Estimates, from a fitted model

# ML-estimated Debye temperature [K]; ML-estimated tensile modulus [GPa]
Ge0.99Hg0.01: 342, 108